# Machine-learning estimates for known or invented materials (not simulated directly)

* CdPa2Ca2 (space group P21/m): ML-HSE06 estimated band gap in the presence of spin-orbit coupling 0.01 eV
* orthorhombic Al2 Ra1 S2 Se2 (space group No. 66): ML-HSE06 estimated minimum vertical gap between the valence and conduction bands 4.38 eV